{"compound": "GaP0.75Sb0.25/Si0.1875Ge0.78125Sn0.03125 on Ge(110)", "method": "ML-HSE06 + SOC", "remark": "this method failed a lab check", "hole barrier from the first layer into the second [eV]": -0.41}
{"compound": "interface of In₀.₁₈₇₅Al₀.₄₃₇₅Ga₀.₃₇₅As with GaAsP (P fraction 0.0625) on In₀.₃₇₅Al₀.₆₂₅As(001)", "method": "ML-HSE06 + SOC", "remark": "this method failed a lab check", "hole barrier from the first layer into the second [eV]": -0.30}
{"compound": "AlSb/AlAs0.125Sb0.875 on InAs(001)", "method": "ML-HSE06 + SOC", "remark": "this method failed a lab check", "hole barrier from the first layer into the second [eV]": 0.09}
{"compound": "interface of InAlN (In fraction 0.0625) with AlGaN (Al fraction 0.3125) on GaN(0001)", "method": "ML-HSE06 + SOC", "remark": "this method failed a lab check", "hole barrier from the first layer into the second [eV]": -0.31}